Machine-learning estimates, not calculations

Task: estimate the ML-estimated r²SCAN+rVV10 result for ZnAl$_2$O$_4$ (110) deposited on Pb$_2$O$_3$ (100).
Answer: separation work 1.31 J/m2

Task: estimate the ML-estimated r²SCAN+rVV10 result for the Al-terminated aluminium diboride-structured AlB$_2$ (0001)/Os (0001) interface (remark: this method has passed no lab check, and failed one on pairs that react).
Answer: ideal work of separation (W$_{sep}$) 4.27 J/m2

Task: estimate the ML-estimated r²SCAN+rVV10 result for Al (110) deposited on Mg$_2$NF (001) (remark: this method failed a lab check: work of separation).
Answer: separation work 1.3 J/m2

Task: estimate the ML-estimated r²SCAN+rVV10 result for SrRuO$_3$ (100) deposited on ScPtSb (110) (remark: this method failed a lab check: work of separation).
Answer: separation work 1.87 J/m2

Task: estimate the ML-estimated r²SCAN+rVV10 result for ThNi$_2$ (0001) deposited on Zn (0001).
Answer: separation work 3.14 J/m2

Task: estimate the ML-estimated r²SCAN+rVV10 result for tetragonal ZrO$_2$ (101) deposited on CaCd$_2$P$_2$ (0001).
Answer: separation work 0.73 J/m2

Q: What does ML-estimated r²SCAN+rVV10 give for NbIr$_3$ (100) deposited on Pt$_5$Se$_4$ (001)?
A: The separation work is 2.96 J/m2.

Q: What does ML-estimated r²SCAN+rVV10 give for PrPt$_2$ (110) deposited on TiAl$_3$ (001)?
A: The separation work is 3.66 J/m2.

Q: What does ML-estimated r²SCAN+rVV10 give for MoSi$_2$ (001) deposited on hexagonal GaN (10$\bar{1}$0) (remark: this method failed a lab check: work of separation)?
A: The separation work is 2.79 J/m2.

Q: What does ML-estimated r²SCAN+rVV10 give for HfTe$_2$ (0001) deposited on HoRh (111)?
A: The separation work is 1.52 J/m2.

Task: estimate the ML-estimated r²SCAN+rVV10 result for Pm-3m LaPd3(111) on Fm-3m HfB12(111).
Answer: separation work 3.38 J/m2

Task: estimate the ML-estimated r²SCAN+rVV10 result for Ca (111) deposited on Pd$_3$Te$_2$ (110).
Answer: separation work 2.37 J/m2

Q: What does ML-estimated r²SCAN+rVV10 give for TmIn$_3$ (111) deposited on TiSi$_2$ (010) (Fddd)?
A: The separation work is 1.95 J/m2.

Q: What does ML-estimated r²SCAN+rVV10 give for NbIr (101) deposited on CuAu (101)?
A: The separation work is 3.2 J/m2.

Q: What does ML-estimated r²SCAN+rVV10 give for Zr (10$\bar{1}$1) deposited on ZrTe$_3$ (001)?
A: The separation work is 2.18 J/m2.

Q: What does ML-estimated r²SCAN+rVV10 give for the TaN-terminated TaN (10$\bar{1}$1) (tungsten carbide type)/Cd (0001) interface (remark: this method has passed no lab check, and failed one on pairs that react)?
A: The ideal work of separation (W$_{sep}$) is 1.7 J/m2.